the NH4C2HO4(10-2) surface (P21/c, monoclinic) (from the bulk band edges) was studied in ML-HSE06, where its valence band maximum below the vacuum level equals 7.54 eV.
Within ML-r2SCAN, YbBe3Ga4Sb4 (Pnma) is found to have a heat of formation of -0.15 eV per atom.
monolayer PtS2 on an AuAl2(111) electrode was studied in ML-r2SCAN+rVV10 with HSE06 band edges (remark: this method failed a lab check), where its ΦBn equals 1.02 eV.
Within ML-r2SCAN, SmPtSi (P21/c, monoclinic) (remark: 4f levels left out) is found to have a predicted band gap of 0.00 eV.
Within ML-HSE06 with spin–orbit coupling, the InAlAs (81.25% In)/AlGaSb (81.25% Al) interface, coherently strained to (001)-oriented GaSb (remark: this method failed a lab check) is found to have a VBO (In0.8125Al0.1875As relative to Al0.8125Ga0.1875Sb) of -0.32 eV.
Within ML-r2SCAN+rVV10 with HSE06 band edges, monolayer WSSe (S side down) on a NbN(100) electrode (remark: this method failed a lab check) is found to have a ΦBn of 0.31 eV.
K2Ce(PO4)2 (I41/amd) was studied in ML-r2SCAN (remark: without LO-TO splitting), where its highest-frequency Γ mode without LO–TO splitting equals 1128 cm-1.
Zr7V15Pb3C20 (C2/m, monoclinic) was studied in ML-r2SCAN, where its G-modulus equals 105 GPa.
Within ML-r2SCAN, the WRhB8(20-21) surface (P-6m2, hexagonal) is found to have a specific surface energy of 2.56 J/m^2.
Na2CdOF2 (I4/mmm, tetragonal) (temperature: 300 K) was studied in ML-r2SCAN, where its isotopically pure lattice thermal conductivity equals 5.3 W/(m·K).
Within ML-HSE06 with spin–orbit coupling, Al0.625Ga0.375Sb/AlAs on GaP0.125Sb0.875(001) (remark: this method failed a lab check) is found to have a VBO (Al0.625Ga0.375Sb relative to AlAs) of 0.75 eV.
Within ML-HSE06, Ba2Sr4Zn3Se3O18 (Pnma, orthorhombic) is found to have a predicted band gap of 3.40 eV.
Within ML-r2SCAN+rVV10, the NaAcOSe(111) surface (P4/nmm, tetragonal) is found to have a valence band maximum below the vacuum level of 4.08 eV.
Within ML-r2SCAN+rVV10 with HSE06 band edges, rhombohedral RbYS2(10-14)/cubic SiGe(110) is found to have a VBO (RbYS2 relative to SiGe) of -1.99 eV.
Sr2AlSnS5 (Cmc21, orthorhombic) was studied in ML-HSE06, where its predicted band gap equals 0.00 eV.
the SrMg5Sn4Pt2Rh(103) surface (I4/mmm, tetragonal) was studied in ML-r2SCAN+rVV10, where its WF equals 3.69 eV.